Machine-learning estimates, not calculations

{"compound": "tetragonal Nb5Se4(110) covered by tetragonal TaMoN(001)", "method": "ML-predicted r2SCAN+rVV10", "separation work [J/m^2]": 1.22}
{"compound": "orthorhombic ZrPtGe(101) covered by marcasite-type nickel diantimonide (010)", "method": "ML-predicted r2SCAN+rVV10", "separation work [J/m^2]": 2.44}
{"compound": "D0a Cu3Al(100) covered by L12 VRh3(111)", "method": "ML-predicted r2SCAN+rVV10", "separation work [J/m^2]": 4.46}
{"compound": "orthorhombic copper antimony disulfide (100) covered by orthorhombic Pt3Ge2(101)", "method": "ML-predicted r2SCAN+rVV10", "remark": "this method failed a lab check: work of separation", "separation work [J/m^2]": 1.16}
{"compound": "orthorhombic silver thiophosphate (100) covered by wurtz-stannite AgCd2GaS4(100)", "method": "ML-predicted r2SCAN+rVV10", "separation work [J/m^2]": 0.67}
{"compound": "monoclinic Ni5Ge3(110) covered by cubic FeNi3(100)", "method": "ML-predicted r2SCAN+rVV10", "separation work [J/m^2]": 3.61}
{"compound": "cubic strontium chloride (110) covered by cubic gallium arsenide (110)", "method": "ML-predicted r2SCAN+rVV10", "separation work [J/m^2]": 0.35}
{"compound": "cubic Laves phase YRh2(111) covered by cubic cobalt monosilicide (111)", "method": "ML-predicted r2SCAN+rVV10", "separation work [J/m^2]": 3.91}
{"compound": "tetragonal AlGaAs2(001) [zincblende (100)] covered by tetragonal iron platinum (001)", "method": "ML-predicted r2SCAN+rVV10", "remark": "this method failed a lab check: work of separation", "separation work [J/m^2]": 3.12}
{"compound": "rhombohedral bismuth(01-12) covered by cubic ScPd3(110)", "method": "ML-predicted r2SCAN+rVV10", "separation work [J/m^2]": 2.19}
{"compound": "ilmenite-type calcium stannate (10-14) covered by rhombohedral bismuth ferrite (11-20)", "method": "ML-predicted r2SCAN+rVV10", "separation work [J/m^2]": 1.87}
{"compound": "C15 PrPt2(100) covered by hexagonal titanium(10-11)", "method": "ML-predicted r2SCAN+rVV10", "separation work [J/m^2]": 4.18}
{"compound": "cerium(111) in contact with lanthanum gallate (010) (orthorhombic perovskite type)", "method": "ML-predicted r2SCAN+rVV10", "remark": "this method failed a lab check: a work of adhesion's change between two substrates", "ideal work of separation (W_sep) [J/m^2]": 3.87}
{"compound": "orthorhombic zinc silicon nitride (100) covered by orthorhombic LiC(101)", "method": "ML-predicted r2SCAN+rVV10", "separation work [J/m^2]": 1.52}
{"compound": "cubic PdCu3(100) covered by titanium disilicide (010) (Cmcm)", "method": "ML-predicted r2SCAN+rVV10", "separation work [J/m^2]": 4.28}
{"compound": "cerium(111) in contact with calcium tungstate (112) (scheelite type)", "method": "ML-predicted r2SCAN+rVV10", "remark": "this method failed a lab check: a work of adhesion's change between two substrates", "ideal work of separation (W_sep) [J/m^2]": 1.4}
{"compound": "Fm-3m Ir(100) on I-4 Cu2ZnSnS4(100)", "method": "ML-predicted r2SCAN+rVV10", "remark": "this method failed a lab check: work of separation", "separation work [J/m^2]": 2.9}
{"compound": "D019 trititanium aluminide (10-10) covered by hexagonal thulium(10-10)", "method": "ML-predicted r2SCAN+rVV10", "separation work [J/m^2]": 3}
{"compound": "cubic TiRu(111) covered by monoclinic niobium diantimonide (10-1)", "method": "ML-predicted r2SCAN+rVV10", "separation work [J/m^2]": 3.25}
{"compound": "face-centered cubic platinum(111) covered by cubic ZrIr3(100)", "method": "ML-predicted r2SCAN+rVV10", "separation work [J/m^2]": 5.27}
{"compound": "β-Ta2N(11-2-1) covered by body-centered cubic lithium(110)", "method": "ML-predicted r2SCAN+rVV10", "separation work [J/m^2]": 2.41}
{"compound": "L12 trinickel silicide (100) covered by monoclinic Ta2Te3(20-1)", "method": "ML-predicted r2SCAN+rVV10", "separation work [J/m^2]": 1.75}
{"compound": "NaCl-type potassium hydride (110) covered by trigonal silicon ditelluride (10-10)", "method": "ML-predicted r2SCAN+rVV10", "remark": "this method failed a lab check: work of separation", "separation work [J/m^2]": 0.25}
{"compound": "Pnma YScO3(001) on P-3m1 Sm2O2Se(01-11)", "method": "ML-predicted r2SCAN+rVV10", "separation work [J/m^2]": 1.35}
{"compound": "Fddd TiSi2(001) on Pm-3m Ti3AlN(100)", "method": "ML-predicted r2SCAN+rVV10", "separation work [J/m^2]": 3.41}
{"compound": "Cmcm YGe(010) on P63/mmc Ti2AlN(0001)", "method": "ML-predicted r2SCAN+rVV10", "separation work [J/m^2]": 3.37}
{"compound": "cubic TbHg(110) covered by orthorhombic vanadium monoboride (010)", "method": "ML-predicted r2SCAN+rVV10", "separation work [J/m^2]": 3.42}
{"compound": "matlockite-type calcium hydride bromide (001) covered by sulvanite-type copper vanadium selenide (100)", "method": "ML-predicted r2SCAN+rVV10", "separation work [J/m^2]": 0.45}
{"compound": "Pmmn RuB2(110) on P-6m2 ZrTe(10-10)", "method": "ML-predicted r2SCAN+rVV10", "separation work [J/m^2]": 1.02}
{"compound": "Cmce KO(111) on Pnma BaCl2(001)", "method": "ML-predicted r2SCAN+rVV10", "separation work [J/m^2]": 0.62}
{"compound": "Pmmn Ag3Sn(021) on P63/mmc Zr(10-11)", "method": "ML-predicted r2SCAN+rVV10", "separation work [J/m^2]": 2.83}
{"compound": "4H silicon carbide (10-10) covered by orthorhombic AlGaN2(110) [wurtzite (10-10)]", "method": "ML-predicted r2SCAN+rVV10", "separation work [J/m^2]": 2.78}